ML estimates for known or invented materials.

Ni10CoCd3Ge7 in P63/mmc; ML-DFT (r2SCAN); heat of formation -0.16 eV atom⁻¹
AlInSr2(010) in Amm2; ML-DFT (r2SCAN); E_vac − E_F 2.66 eV